Estimates, from a fitted model

Columns: ML-estimated bulk modulus B [gigapascals]; ML-estimated formation enthalpy [eV/atom]
As4H4NClO6 = 25.0 -0.98
Bi1.21Sb0.79Te3 = 37.7 -0.14
Co2NbScSn2 = 131 -0.41
NdSm3S6 [P2_1/m, no. 11] = 77 -2.36
CuPb = 65 0.04
Cr0.9Cu0.1 = 178 0.12
Zn0.9Y0.1O = 136 -2.01
NaFeP = 56 -0.54
AgSrF3 = 63 -2.89
Ge0.1Ti0.9O2 = 197 -3.14
Fe2.514Co0.1924Ni0.2886O4 = 190 -1.66
Cs0.83Fe1.67Ru0.05Se2 [I4/mmm] = 21.7 -0.74
Sr2ZnTe3 = 35.2 -1.43
NaGa0.96Al0.04Si2O6 = 125 -2.85
Au0.91Co0.09 = 165 0.06
Ba2O = 15.9 -1.90
Zr0.05Mo0.95As2 = 160 -0.33
Hf2GaAs3 = 113 -0.86
Hg2Se7Ir2 [Fd-3m, no. 227] = 71 -0.33
Tb2Ti2Se7 = 70 -1.60
NaCdZn2H7 = 21.0 -0.03
Si0.9Ge0.1N2 = 264 -0.74
K2CaHf2O6 = 105 -3.26
Ge(Mo3O4)2 [R-3] = 163 -1.65